## Rh(001) bonded to TaN-terminated TaN(10−11) (tungsten carbide type)
ML-r²SCAN+rVV10 results
remark: this method failed a lab check
work of separation: 4.6 J/m²

## Ru(0001) on C-ended Ti3AlC(001) (antiperovskite structure)
ML-r²SCAN+rVV10 results
remark: this method failed a lab check
work of separation: 4.6 J/m²

## Ca(111) on Si-ended Mo3Si(110) (A15 structure)
ML-r²SCAN+rVV10 results
remark: this method failed a lab check
work of separation: 2.2 J/m²

## Sr(111) bonded to rock salt-structured NbC(001)
ML-r²SCAN+rVV10 results
remark: this method failed a lab check
work of separation: 1.4 J/m²

## Y(0001) bonded to anti-anatase-structured Mo₂N(101)
ML-r²SCAN+rVV10 results
remark: this method failed a lab check
work of separation: 3.6 J/m²

## Cr(110) bonded to bismite-structured Bi₂O₃(−101)
ML-r²SCAN+rVV10 results
remark: this method failed a lab check
work of separation: 2.2 J/m²

## CuZn(110) bonded to MnP-structured NiGe(111)
ML-r²SCAN+rVV10 results
remark: this method failed a lab check
work of separation: 2.5 J/m²

## CuZn(110) bonded to B-type pentoxide-structured Nb₂O₅(100)
ML-r²SCAN+rVV10 results
remark: this method failed a lab check
work of separation: 0.7 J/m²